Surrogate-model predictions

a CuAu(101)/TiN(110) stack was studied in ML-predicted r2SCAN+rVV10 (remark: this method has passed no lab check, and failed one on pairs that react), where its W_sep equals 2.59 J/m².